Surrogate-model predictions

IrSi (011) grown on LiC (011) | ML-predicted r2SCAN+rVV10 (remark: this method failed a lab check: work of separation) | interfacial work of separation 1.48 J m⁻²